Surrogate-model predictions

Within ML-predicted r²SCAN+rVV10, AgMg(110) on GaN(11−20) (wurtzite structure) (remark: this method failed its lab check) is found to have a reversible work per unit area to separate the interface into two free surfaces of 1.72 J/m².
cubic Pt (111) on top of trigonal PdTe2 (0001) was studied in ML-predicted r²SCAN+rVV10, where its work per unit area to separate the interface into two free surfaces equals 2.1 J/m².
Within ML-predicted r²SCAN+rVV10, P-4m2 InGaAs2(100) [zincblende (110)] on Pnma LaYO3(100) is found to have a work per unit area to separate the interface into two free surfaces of 1.41 J/m².
Within ML-predicted r²SCAN+rVV10, cubic LaMg3 (111) on top of tetragonal NbGa3 (001) is found to have a work per unit area to separate the interface into two free surfaces of 2.18 J/m².